Approximate values from a learned model for materials that may not exist:

Task: estimate the ML-r²SCAN+rVV10 result for SrPb2Si3S6 (space group C2/m).
Answer: estimated Eg (direct) 1.5 eV

Task: estimate the ML-r2SCAN result for Mg7Ti9Zn5Si3Ag12 (space group P1).
Answer: magnetic moment per atom 0.00 μB/atom

Q: What does ML-r²SCAN with HSE06's shift give for melt-quenched amorphous Hf–Ba–Zr–O (22.7 at.% Hf, 9.9 at.% Ba, 4 at.% Zr and 63.4 at.% O) (remark: a learned potential made the glass; this method failed a lab check)?
A: The real part of the refractive index at 633 nm is 1.98.

Task: estimate the ML-r²SCAN+rVV10 result for Ag2CdSiTeS3 (space group Imma).
Answer: vib. free energy (200 K) 2 meV per atom